Rough figures, taken from calculations and perturbed at random

approximate HSE06 hybrid DFT gives an O–Si defect pair (O_C–Si_C) in 4H-silicon carbide a binding energy (positive if they attract) (Fermi level at the conduction band's bottom) of 1.62 eV.

approximate HSE06 hybrid DFT gives a La–S defect pair (La_Hf–S_O) in monoclinic hafnia in P2₁/c (remark: the host may rearrange around La_Hf–S_O(+3); a level of La_Hf–S_O may be missing) a binding energy (positive if they attract) (La_Hf(-1) + S_O(+4) → La_Hf–S_O(+3)) of 0.89 eV.

approximate HSE06 hybrid DFT predicts that an Al–Sn defect pair (Al_Ga–Sn_Ga) in β-gallium(III) oxide has a binding energy (positive if they attract) (between neutral defects) of -0.46 eV.

approximate HSE06 hybrid DFT predicts that a Be–In defect pair (Be_Ga–In_Ga) in α-gallium nitride has a binding energy (positive if they attract) (Be_Ga(-1) + In_Ga(0) → Be_Ga–In_Ga(-1)) of 0 eV.